Task: estimate the ML-r2SCAN meta-GGA result for CaScCu₂ (001) (No. 123).
Answer: E_vac − E_F 2.58 eV

Q: What does an ML model of an optimally tuned hybrid with spin-orbit coupling give for Mg₂SiGeN₄ (No. 7)?
A: The predicted E_g is 5.61 eV.